{"compound": "Ca3La3In2Sn6", "space_group": "P3m1", "system": "In and Sn on each other's sites, charge: 0", "method": "ML-r²SCAN", "defect formation energy E_form of a closely spaced antisite pair [eV]": 0.04}
{"compound": "Hf5ScN5", "space_group": "R3m", "system": "Sc_N–N_Sc double antisite, charge: 0", "method": "ML-r²SCAN", "defect formation energy E_form of a closely spaced antisite pair [eV]": 8.38}
{"compound": "BiAgFe2VB3", "space_group": "Cmcm", "system": "Ag_Fe–Fe_Ag double antisite, charge: 0", "method": "ML-r²SCAN", "defect formation energy E_form of a closely spaced antisite pair [eV]": 1.68}
{"compound": "K12Ir12Nd7", "space_group": "R-3m", "system": "K_Ir–Ir_K double antisite, charge: 0", "method": "ML-r²SCAN", "defect formation energy E_form of a closely spaced antisite pair [eV]": 2.40}